Approximate values: calculated results with some random noise added.

The approximate r²SCAN value of the grain-boundary segregation free energy ΔG_seg for the Zn impurity in Co at T = 550 K is about -0.50 eV.
Next is the Ti impurity in Al at T = 600 K, where approximate r²SCAN puts the grain-boundary segregation free energy ΔG_seg at about -0.39 eV.
With exchange and correlation described by approximate r²SCAN, the grain-boundary segregation free energy ΔG_seg for the F impurity in HCP Co at T = 550 K is about -0.8 eV.
The value we adopt for the approximate r²SCAN grain-boundary segregation free energy ΔG_seg of the Se impurity in Au at T = 850 K is -0.67 eV.
For the P impurity in Rh at T = 800 K, the approximate r²SCAN grain-boundary segregation free energy ΔG_seg is about -1.5 eV.
With approximate r²SCAN, the grain-boundary segregation free energy ΔG_seg for Os in Ru at 400 K is about 0.14 eV.
The grain-boundary segregation free energy ΔG_seg obtained with approximate r²SCAN for the N impurity in Rh at T = 650 K is -1.16 eV.
As for the P impurity in Ta at T = 450 K, the grain-boundary segregation free energy ΔG_seg with approximate r²SCAN comes out at about -2.2 eV.
Approximate r²SCAN grain-boundary segregation free energy ΔG_seg for the Sr impurity in W at T = 850 K: -2.89 eV.
The approximate r²SCAN number for the grain-boundary segregation free energy ΔG_seg of the Cu impurity in Mo at T = 400 K is about -0.78 eV.
Result for the C impurity in Mo at T = 500 K, approximate r²SCAN level, grain-boundary segregation free energy ΔG_seg: about -2.23 eV.
The grain-boundary segregation free energy ΔG_seg that approximate r²SCAN assigns to the Pt impurity in Mo at T = 500 K is -1.29 eV.
The value we adopt for the approximate r²SCAN grain-boundary segregation free energy ΔG_seg of the Ni impurity in Co at T = 400 K is -0.11 eV.
Approximate r²SCAN | the Cu impurity in Ta at T = 800 K | grain-boundary segregation free energy ΔG_seg | -1.20 eV
